Surrogate-model predictions

ML-predicted HSE gives a fluorine–molybdenum defect pair (F_O–Mo_Hf) in polar orthorhombic hafnium oxide in Pca21, No. 29 a binding energy (positive if they attract) (F_O(+1) + Mo_Hf(-4) → F_O–Mo_Hf(-3)) of 1.15 eV.